| Compound | Symmetry | Theory | Result |
|---|---|---|---|
| LaPt$_{5}$Zn$_{7}$ | Imm2 | ML-r2SCAN meta-GGA | ε$_{2}$^inter(0.75 eV) 68 |
| HfZrHg | I4mm | ML-r2SCAN meta-GGA | ρ 12 g cm⁻³ |